Estimates, from a fitted model

# ML-estimated electrical resistivity [μΩ-cm]
PrSb2Pd2: 51
hexagonal MnPd2 [P6/mmm, hexagonal]: 17
cubic Ni21B6P2 [Fm-3m, cubic]: 46
BaLa9Ga2: 180
KAl13: 16
Eu2CdC: 250
Eu2Ga3Rh: 110
Y2ScP3: 61
Eu2Zn3Cu9As7: 110
Co3Sn4: 90
CrRuO2: 16